Estimates for ideal, clean interfaces

Within surrogate r2SCAN+rVV10, Zr(0001) on B-ended ReB2(0001) (rhenium diboride structure) (remark: this method has passed no lab check, and failed one on pairs that react) is found to have an interfacial work of separation of 4.89 J/m^2.

a film of orthorhombic TaNi₃(001) on cubic GaP(110) was studied in surrogate r2SCAN+rVV10 (remark: this method failed a lab check: work of separation), where its interfacial work of separation equals 2.65 J/m^2.